{"compound": "Ti(0001) on a Zr-terminated ZrB₂(0001) substrate", "method": "ML-r²SCAN+rVV10", "remark": "this method failed a lab check", "work of separation [J/m²]": 4.26}